Estimated by a model fitted to DFT

With ML-HSE06, we obtain for a complex of a lanthanum atom occupying a hafnium site and a vacancy on the oxygen site in zircon-type HfSiO4 a complex binding energy for total charge -1 of 0.4 eV.
Calculations on Ni_int [+1] in bulk 2H-MoS2 with ML-r2SCAN yield an activation energy for migration of 0.68 eV.
Calculations on interstitial Li next to a single O vacancy in alpha-quartz SiO2 (space group P3221) with ML-predicted HSE06 (remark: shallow levels aren't counted) yield a transition level for +1/0 relative to the VBM of 5.91 eV.
With estimated HSE06, we obtain for a nearest-neighbor pair of Zn at an In site and F at a P site in zinc-blende InP a binding energy in the neutral charge state of 1.68 eV.